ML estimates for known or invented materials

When Cmcm Hf3AlN(001) on R-3m MgB9N(0001) is calculated with ML-r²SCAN+rVV10 with HSE06 band edges (remark: this method failed a lab check), the electron barrier height is 0.76 eV.
We ran ML-r²SCAN+rVV10 with HSE06 band edges on the TiW(110) [bcc (110)]/LiTaO$_3$(11-20) interface (remark: this method failed a lab check) and found that its electron barrier height is 0.80 eV.
When the WC(11-20)/InSe(0001) [P-6m2] interface is calculated with ML-r²SCAN+rVV10 with HSE06 band edges (remark: this method failed a lab check), the electron barrier height is 0.24 eV.
When the AuSn(10-11)/cubic CdS(110) interface is calculated with ML-r²SCAN+rVV10 with HSE06 band edges (remark: this method failed a lab check), the electron barrier height is 0.44 eV.